Surrogate-model predictions

## ScB₂(0001) on WO₃(001)
ML-r2SCAN+rVV10 results
remark: this method failed a lab check: work of separation
interface separation energy: 3.3 J m-2

## Hf₂S(0001) on Tc(101̄0)
ML-r2SCAN+rVV10 results
interface separation energy: 4.87 J m-2

## PrCd(100) on Hf(0001)
ML-r2SCAN+rVV10 results
interface separation energy: 2.51 J m-2

## Pm-3m LaCd(111) on Fm-3m NdS(100)
ML-r2SCAN+rVV10 results
interface separation energy: 1.12 J m-2

## W₅Si₃(100) on SiO₂(001) (I4̄2d)
ML-r2SCAN+rVV10 results
remark: this method failed a lab check: work of separation
interface separation energy: 2.16 J m-2

## Nb(110) on PbO(001) (litharge structure)
ML-r2SCAN+rVV10 results
remark: this method failed a lab check: a work of adhesion's change between two substrates
work of interfacial separation per unit area: 0.72 J m-2

## Mo(110) on CaPtO₃(010)
ML-r2SCAN+rVV10 results
remark: this method failed a lab check: work of separation
interface separation energy: 2.34 J m-2

## FePt(100) on Co₂MnSi(110)
ML-r2SCAN+rVV10 results
interface separation energy: 4.19 J m-2

## Cu(100) on Sr₂Sn(100)
ML-r2SCAN+rVV10 results
remark: this method failed a lab check: work of separation
interface separation energy: 1.38 J m-2

## Cr₂AlC(0001) on Si₂N₂O(100)
ML-r2SCAN+rVV10 results
remark: this method failed a lab check: work of separation
interface separation energy: 3.17 J m-2

## Pm-3m NiAl(110) on Pm-3m TbHg(110)
ML-r2SCAN+rVV10 results
interface separation energy: 2.35 J m-2

## HfSe₂(0001) on BaS(100)
ML-r2SCAN+rVV10 results
interface separation energy: 0.39 J m-2

## VRh₃(110) on Ag(100)
ML-r2SCAN+rVV10 results
interface separation energy: 2.94 J m-2

## Sc-terminated ScB₂(112̄1) with a Pd(111) overlayer
ML-r2SCAN+rVV10 results
remark: this method has passed no lab check, and failed one on pairs that react
work of interfacial separation per unit area: 3.53 J m-2

## TiN(100) on Ca₂AsI(101̄4)
ML-r2SCAN+rVV10 results
remark: this method failed a lab check: work of separation
interface separation energy: 0.65 J m-2

## NbIr(101) on HfGeO₄(001)
ML-r2SCAN+rVV10 results
remark: this method failed a lab check: work of separation
interface separation energy: 2.1 J m-2

## Cu(110) on cubic ZnS(110)
ML-r2SCAN+rVV10 results
remark: this method failed a lab check: work of separation
interface separation energy: 1.29 J m-2

## Th(100) on ferroelectric orthorhombic HfO₂(110)
ML-r2SCAN+rVV10 results
remark: this method failed a lab check: work of separation
interface separation energy: 2.01 J m-2

## Ce₂N₂Se(011̄1) on NaInS₂(101̄4)
ML-r2SCAN+rVV10 results
interface separation energy: 1.02 J m-2

## BeO(0001)A on SiS₂(100)
ML-r2SCAN+rVV10 results
interface separation energy: 0.19 J m-2

## SrTl(110) on AlGa₃N₄(010) [wurtzite (11-20)]
ML-r2SCAN+rVV10 results
remark: this method failed a lab check: work of separation
interface separation energy: 1.29 J m-2

## WO₃(1̄01) with an Ir(001) overlayer
ML-r2SCAN+rVV10 results
remark: this method failed a lab check: a work of adhesion's change between two substrates
work of interfacial separation per unit area: 0.82 J m-2

## ScB₂(101̄1) on WSi₂(110)
ML-r2SCAN+rVV10 results
interface separation energy: 3.53 J m-2

## MoB(001) on NaH(100)
ML-r2SCAN+rVV10 results
remark: this method failed a lab check: work of separation
interface separation energy: 0.95 J m-2

## Fm-3m Co2FeAl(111) on Pm-3m YAg(110)
ML-r2SCAN+rVV10 results
interface separation energy: 3.53 J m-2

## Na₃AgO₂(001) on CaHCl(001)
ML-r2SCAN+rVV10 results
interface separation energy: 0.26 J m-2

## Fm-3m Co(111) on R-3m SrSn2As2(0001)
ML-r2SCAN+rVV10 results
interface separation energy: 1.49 J m-2

## Pm-3m ScAl3(110) on Cmcm SrSn(010)
ML-r2SCAN+rVV10 results
interface separation energy: 1.03 J m-2

## Ta₂C(101̄0) on LaOS(201)
ML-r2SCAN+rVV10 results
remark: this method failed a lab check: work of separation
interface separation energy: 2.97 J m-2

## CoAl(100) on Sr₂Ta₂O₇(010)
ML-r2SCAN+rVV10 results
remark: this method failed a lab check: work of separation
interface separation energy: 1.57 J m-2

## C2/m In2Ge2O7(110) on Pm-3m ScF3(110)
ML-r2SCAN+rVV10 results
interface separation energy: 1.2 J m-2

## HfN(100) on PbI₂(0001)
ML-r2SCAN+rVV10 results
remark: this method failed a lab check: work of separation
interface separation energy: 0.56 J m-2